# Output of a DFT surrogate for possibly hypothetical materials (not calculations)

Calculations on cesium rubidium titanium sulfide (CsRbTiS₃) (C2/m, No. 12) with ML-r2SCAN+rVV10 shifted to the HSE06 gap yield a birefringence at 589 nm of 0.3.